Neither calculated nor measured, every value below is a machine-learned model's estimate of what the named method would find. Some random noise has been added.

For interstitial silver paired with gallium at a substitutional site in α-Ge, the estimated HSE06 E_b (neutral pair from neutral constituents, energy released on pairing) is 1.41 eV.
The estimated HSE06 number for the complex binding energy for neutral defects (energy released on pairing) of a S–Zr defect pair (S_{Ge}–Zr_{Ge}) in zinc-blende SiGe (an ordered alloy) is about 0.8 eV.
The estimated HSE06 data give the pairing energy (positive if bound) for neutral pair from neutral constituents for a defect pair of a tungsten substitutional and a magnesium substitutional (WSi–MgSi) in Si as 1.41 eV.
In the case of a vanadium dopant on a Ge site adjacent to a Na dopant on a Ge site in zincblende Si0.5Ge0.5 (long-range-ordered alloy), the binding energy E_b (> 0 is attractive) for neutral pair from neutral constituents from estimated HSE06 is about 1.6 eV.
With estimated HSE06, the binding energy (positive if they attract) (between neutral defects) for a complex of substitutional nickel and a zirconium interstitial defect in diamond cubic Si (Fd-3m) is 2.2 eV.
Estimated HSE06 predicts the pairing energy (positive = bound) for neutral pair from neutral constituents for Cu on Si's site next to interstitial Fe in zinc-blende SiGe (F-43m, an ordered alloy) to be about 1.51 eV.
Within the estimated HSE06 approximation, the binding energy (positive if bound) for neutral defects for Ca on Ge's site next to Te on Ge's site in diamond-cubic Ge (Fd-3m) takes the value 2.13 eV.
With exchange and correlation described by estimated HSE06, the total complex binding energy (summed formation energies of the neutral constituents minus that of the neutral cluster) for a complex of one vacancy and one As and one Te on adjoining lattice sites in diamond-cubic Ge is 4.07 eV.
The estimated HSE06 number for the stepwise interstitial binding energy of a vacancy decorated with two Te on adjacent substitutional sites in diamond cubic silicon (Fd-3m) with the S interstitial attached (remark: all defects neutral) is 3.3 eV.
The estimated HSE06 value of the total binding energy (fully separated minus clustered, neutral charge states throughout) for a complex of one vacancy and two Te and two In on adjoining lattice sites in diamond-cubic Ge is 6.11 eV.
If you need the binding energy of the added interstitial for the Te2V complex in diamond-cubic germanium after capturing an extra Nb atom between lattice sites (remark: all defects neutral), estimated HSE06 gives about 2.3 eV.
The estimated HSE06 prediction for the binding energy of the added interstitial of the Ru interstitial added to a dopant-vacancy complex of composition C4V in diamond-cubic germanium (remark: all defects neutral) is 2.6 eV.
Question: For a vacancy with four Bi on neighbouring lattice sites in diamond-cubic Ge (Fd-3m), what is the total neutral-cluster binding energy in estimated HSE06? Answer: 6.12 eV.
